Within ML-r²SCAN with HSE06 band edges, a Sb antisite on the Ti site in GaO$_6$SbTi (space group Fdd2, orthorhombic) (remark: further charges may be stable) is found to have a (0/+1) charge transition level above the VBM of 3.5 eV.
Bi$_3$Pd (100) (space group Im-3, cubic) was studied in ML-RPBE, where its ΔE_H (RPBE) equals 0.4 eV.
CaCdF$_6$ (space group P-1, triclinic) was studied in ML-DFT-HSE06, where its electronic part of the relative permittivity (ε$_{el}$) equals 2.6.
Within ML-r²SCAN+rVV10, CsLa$_3$N$_4$ (space group R-3m, rhombohedral) is found to have a formation energy from the elements of -1.1 eV/atom.
NbTi$_2$Zn$_2$ (100) (space group I4/mmm, tetragonal) was studied in an ML model of the study of adsorption in HSE06 (starting from r²SCAN's structures), where its DFT-HSE06 adsorption energy of atomic oxygen equals -3.0 eV.
Ti dissolved in Mo at 450 K was studied in ML-DFT-r2SCAN, where its free energy of grain boundary segregation equals -0.1 eV.
Ba$_6$Lu$_2$S$_3$Se$_{12}$Sn$_3$ (space group P2$_1$/m, monoclinic) was studied in ML-r²SCAN+rVV10, where its hole effective mass equals 1.1 m0.
Within ML-r²SCAN+rVV10, Cu$_3$Au(111) deposited on CaWO$_4$(112) (remark: this method failed a lab check) is found to have a work of interfacial separation per unit area of 0.6 J m-2.
Within ML-DFT-HSE06, a S vacancy in S$_2$Sc$_2$Te (space group Fdd2, orthorhombic) (remark: further charges may be stable) is found to have a (-1/0) charge transition level above the VBM of 1.5 eV.
As$_4$IrRh$_3$ (space group Pm, monoclinic) was studied in ML-DFT-HSE06, where its predicted band-gap energy equals 0.0 eV.
Ho(0001) on Ba$_2$ZnAs$_2$(010) was studied in ML-r²SCAN+rVV10 with HSE06 band edges (remark: this method failed a lab check; 4f levels left out), where its electron injection barrier equals 0.1 eV.
Within ML-DFT-r2SCAN, TiZn on amorphous Al2O3 (remark: a learned potential made the glass) is found to have an ideal work of separation with unrelaxed surfaces of 1.8 J m-2.
B$_2$Ni (110) (space group Pmmn, orthorhombic) was studied in ML-RPBE, where its ΔE_H (RPBE) equals -0.4 eV.
Within ML-DFT-r2SCAN, melt-quenched amorphous silicon aluminum yttrium oxynitride (Si$_{0.44}$Al$_{0.37}$Y$_{0.19}$O$_{1.405}$N$_{0.21}$) (remark: a learned potential made the glass) is found to have a low-frequency dielectric constant of 9.
aluminum monosulfide (space group P-62c, hexagonal) was studied in ML-r²SCAN+rVV10, where its incompressibility equals 33 GPa.
Within ML-r²SCAN+rVV10, the (010) surface of Dy3InSe2 (space group Immm) is found to have an electron work function of 3.5 eV.
α-In$_2$Se$_3$ monolayer (tetrahedral In down)/Sn(101) was studied in ML-r²SCAN+rVV10, where its work of separation without relaxation equals 0.3 J m-2.
Within ML-DFT-r2SCAN, MgPd$_4$ScSn$_2$ (space group R-3m, rhombohedral) is found to have a formation energy from the elements of -0.8 eV/atom.
melt-quenched amorphous Si$_{0.89}$Ti$_{0.07}$La$_{0.04}$O$_x$ was studied in ML-r²SCAN+rVV10 (remark: a learned potential made the glass), where its formation energy per atom equals -3.0 eV/atom.
The (101) surface of La2AuGa (space group P4/mmm) was studied in ML-DFT-r2SCAN, where its surface energy σ equals 0.9 J m-2.
At$_3$Bi$_3$Br$_7$Cl$_5$Ru (space group P4$_1$, tetragonal) was studied in ML-r²SCAN+rVV10, where its predicted band-gap energy equals 0.9 eV.
Within ML-HSE06 with spin–orbit coupling, the Zn$_{0.625}$Mg$_{0.375}$S$_{0.125}$Te$_{0.875}$/MgTe heterojunction (substrate: ZnTe(001)) (remark: this method failed a lab check) is found to have a valence band offset of Zn$_{0.625}$Mg$_{0.375}$S$_{0.125}$Te$_{0.875}$ with respect to MgTe of 0.3 eV.
Within ML-DFT-HSE06, MoSe$_6$TaTlW (space group P-6, hexagonal) is found to have a predicted band-gap energy of 1.3 eV.
MoN$_2$OSr (space group P1, triclinic) was studied in ML-DFT-r2SCAN, where its incompressibility equals 128 GPa.